Machine-learning estimates, not calculations

film of ZrN (100) on MgAg (110) / ML-predicted r2SCAN+rVV10 / work of separation W_sep 1.63 J/m2
film of MnTe (0001) on InP (110) / ML-predicted r2SCAN+rVV10 / work of separation W_sep 0.42 J/m2
film of CoSn (0001) on Cs (110) / ML-predicted r2SCAN+rVV10 / work of separation W_sep 0.94 J/m2
Pnma ScAlO3(001) on P21 Te2O5(001) / ML-predicted r2SCAN+rVV10 / work of separation W_sep 1.33 J/m2
Pm-3m RuAl(100) on Pa-3 PdAs2(111) / ML-predicted r2SCAN+rVV10 / work of separation W_sep 4.3 J/m2
film of Ta₂N (101̄0) on DyCl₃ (001) / ML-predicted r2SCAN+rVV10 (remark: this method failed a lab check: work of separation) / work of separation W_sep 1.13 J/m2
film of Ta (110) on Ba₂Nb₅O₉ (001) / ML-predicted r2SCAN+rVV10 / work of separation W_sep 2.37 J/m2
Fm-3m Ni(100) on R-3c Ga2O3(10-11) / ML-predicted r2SCAN+rVV10 (remark: this method failed a lab check: work of separation) / work of separation W_sep 2.38 J/m2
film of Au (110) on Ni₃Sn₄ (100) / ML-predicted r2SCAN+rVV10 / work of separation W_sep 2.68 J/m2
film of Cu₂CdSiTe₄ (110) on BaSnO₃ (110) / ML-predicted r2SCAN+rVV10 / work of separation W_sep 0.83 J/m2
Pa-3 PdAs2(111) on Fd-3m LiGa(111) / ML-predicted r2SCAN+rVV10 / work of separation W_sep 2.01 J/m2
I-42d SiO2(110) on Fm-3m PbF2(111) / ML-predicted r2SCAN+rVV10 / work of separation W_sep 1.96 J/m2
film of ScPdSb (110) on RbLaO₂ (101̄4) / ML-predicted r2SCAN+rVV10 / work of separation W_sep 0.9 J/m2
film of IrO₂ (110) on TiN (100) / ML-predicted r2SCAN+rVV10 / work of separation W_sep 2.72 J/m2
film of Te (101̄0) on Sc₂S₃ (001) / ML-predicted r2SCAN+rVV10 / work of separation W_sep 0.38 J/m2
C2/m Pt3Si(10-1) on I4/mmm Sr2TiO4(001) / ML-predicted r2SCAN+rVV10 (remark: this method failed a lab check: work of separation) / work of separation W_sep 1.78 J/m2
β-silicon nitride-structured Si₃N₄ (101̄0)/Ni (001) interface / ML-predicted r2SCAN+rVV10 (remark: this method failed its lab check) / work of separation W_sep 3.02 J/m2
film of Y₂C (101̄4) on CaAl₄O₇ (110) / ML-predicted r2SCAN+rVV10 (remark: this method failed a lab check: work of separation) / work of separation W_sep 2.26 J/m2
Fm-3m PtSn2(110) on Fm-3m TiN(100) / ML-predicted r2SCAN+rVV10 / work of separation W_sep 1.03 J/m2
F-43m BeS(110) on Pmc21 ScAlN2(010) [wurtzite (10-10)] / ML-predicted r2SCAN+rVV10 / work of separation W_sep 2.85 J/m2
film of Zn (0001) on MgTe (101̄0) / ML-predicted r2SCAN+rVV10 (remark: this method failed a lab check: work of separation) / work of separation W_sep 0.63 J/m2
film of Ti₃AlC (111) on hexagonal NbN (101̄0) / ML-predicted r2SCAN+rVV10 / work of separation W_sep 4.01 J/m2
film of LaGaO₃ (110) on WS₂ (0001) / ML-predicted r2SCAN+rVV10 / work of separation W_sep 0.35 J/m2
I-42d CuBSe2(110) on P-3m1 MgAl2C2(0001) / ML-predicted r2SCAN+rVV10 / work of separation W_sep 0.61 J/m2